ML estimates for real and hypothetical materials (not calculations)

compound; space group; method; remark; highest-frequency Γ mode without LO–TO splitting [cm⁻¹]
rhombohedral ZnTi(YO3)2; R-3; ML-DFT (r2SCAN); without LO-TO splitting; 697